Rough figures, taken from calculations and perturbed at random

Compound; Symmetry; System; Functional; Binding energy (positive if they attract) (F_O(+1) + H_i(-1) → F_O–H_i(0)) [eV]
HfO2; Pca21; F on O's site next to interstitial H; approximate HSE06 hybrid DFT; 0.64